Estimated by a model fitted to DFT

- tetragonal Nb5Si3 (110)/cubic YZn (111) interface: ML-predicted r²SCAN+rVV10 work of separation 3.16 J m⁻²
- cubic TaN (100)/hexagonal Nb4AlC3 (0001) interface: ML-predicted r²SCAN+rVV10 work of separation 3.65 J m⁻²
- cubic HfRu (100)/hexagonal Pt2B (0001) interface: ML-predicted r²SCAN+rVV10 work of separation 5.13 J m⁻²
- Pnma BaH2(001) on P-3m1 La2O3(0001): ML-predicted r²SCAN+rVV10 work of separation 0.84 J m⁻²
- I-4 Ni3P(110) on Pn-3m Cu2O(110): ML-predicted r²SCAN+rVV10 (remark: this method failed a lab check: work of separation) work of separation 2.06 J m⁻²
- cubic BeS (100)/SnSe (010) [Cmcm] interface: ML-predicted r²SCAN+rVV10 work of separation 0.45 J m⁻²
- Fd-3m TiW(100) [bcc (100)] on P4/nmm Bi2OS2(001): ML-predicted r²SCAN+rVV10 (remark: this method failed a lab check: work of separation) work of separation 3.17 J m⁻²
- hexagonal CuS (0001)/rhombohedral B13C2 (0001) interface: ML-predicted r²SCAN+rVV10 work of separation 2.56 J m⁻²
- I-42d AgGaSe2(103) on Pm-3m CsBr(110): ML-predicted r²SCAN+rVV10 work of separation 0.27 J m⁻²
- P63/mmc Tm(0001) on Fd-3m ZrW2(111): ML-predicted r²SCAN+rVV10 work of separation 3.91 J m⁻²
- hexagonal Co (0001)/hexagonal LaSeF (0001) interface: ML-predicted r²SCAN+rVV10 (remark: this method failed a lab check: work of separation) work of separation 0.99 J m⁻²
- cubic Laves phase ZrW2 (111)/cubic V3Ge (110) interface: ML-predicted r²SCAN+rVV10 work of separation 5.82 J m⁻²